Estimates for ideal, clean interfaces

Within estimated r2SCAN+rVV10, Pm-3m TbHg(110) on Pm-3m YbIn(111) is found to have a work of separation per unit area of 1.88 J m-2.

Within estimated r2SCAN+rVV10, SnO₂(110) covered by LiGa(110) (remark: this method failed a lab check: work of separation) is found to have a work of separation per unit area of 1.85 J m-2.